Estimates for ideal, clean interfaces

According to ML-r2SCAN+rVV10, a film of NbAs(103) on Cu(100) has a work of separation of 2.36 J/m².
According to ML-r2SCAN+rVV10, a film of PdTe(0001) on Nb$_{5}$Ge$_{3}$(110) has a work of separation of 3.29 J/m².